Surrogate-model predictions

monoclinic HfO2, complex of substitutional Al on the Hf site and one O atom in place of a host Hf atom at nearest-neighbour separation by ML-predicted HSE06 -> reaction energy gain for Al_Hf(-1) + O_Hf(-1) → Al_Hf–O_Hf(-2) 0.46 eV